Estimates from a network trained on simulations for real and hypothetical materials (not simulated directly)

With ML-r2SCAN with HSE06 band edges, we obtain for ZrAg on α-Ga2O3(0001) (remark: this method failed a lab check) a p-SBH of 4.64 eV.
Calculations on a HfH2/CdZnTe2 (001) Schottky junction with ML-r2SCAN with HSE06 band edges (remark: this method failed a lab check) yield a p-SBH of 0.94 eV.
Calculations on a HfRu/SiGe (001) Schottky junction with ML-r2SCAN with HSE06 band edges (remark: this method failed a lab check) yield a p-SBH of 0.48 eV.
Calculations on a PdMg/Si (110) Schottky junction with ML-r2SCAN with HSE06 band edges (remark: this method failed a lab check) yield a p-SBH of 0.55 eV.
Calculations on a CrB/Si (110) Schottky junction, with Pt segregation with ML-r2SCAN with HSE06 band edges (remark: this method failed a lab check) yield a p-SBH of 0.46 eV.
Calculations on a VH2/In2AsP (110) Schottky junction with ML-r2SCAN with HSE06 band edges (remark: this method failed a lab check) yield a p-SBH of 0.94 eV.
With ML-r2SCAN with HSE06 band edges, we obtain for a BaSi/CdS (10-10) Schottky junction (remark: this method failed a lab check) a p-SBH of 2.27 eV.
With ML-r2SCAN with HSE06 band edges, we obtain for a Hf2Si/ZnS (001) Schottky junction (remark: this method failed a lab check) a p-SBH of 2.38 eV.
With ML-r2SCAN with HSE06 band edges, we obtain for a Rh2Sb/Si (111) Schottky junction (remark: this method failed a lab check) a p-SBH of 0.50 eV.
Calculations on an Y3Au2/diamond (001) Schottky junction with ML-r2SCAN with HSE06 band edges (remark: this method failed a lab check) yield a p-SBH of 1.10 eV.
With ML-r2SCAN with HSE06 band edges, we obtain for a TiCu/Si (111) Schottky junction (remark: this method failed a lab check) a p-SBH of 0.79 eV.
Calculations on a NbNi3/GaN (000-1) Schottky junction with ML-r2SCAN with HSE06 band edges (remark: this method failed a lab check) yield a p-SBH of 2.09 eV.
Calculations on an Y/diamond (111) Schottky junction with ML-r2SCAN with HSE06 band edges (remark: this method failed a lab check) yield a p-SBH of 1.33 eV.
Calculations on a VSi2/α-Ga2O3 (0001) Schottky junction with ML-r2SCAN with HSE06 band edges (remark: this method failed a lab check) yield a p-SBH of 4.38 eV.
Calculations on a Pt3Sn/O-terminated diamond (111) Schottky junction with ML-r2SCAN with HSE06 band edges (remark: this method failed a lab check) yield a p-SBH of 1.55 eV.
With ML-r2SCAN with HSE06 band edges, we obtain for V3Ir on β-Ga2O3(001) (remark: this method failed a lab check) a p-SBH of 4.16 eV.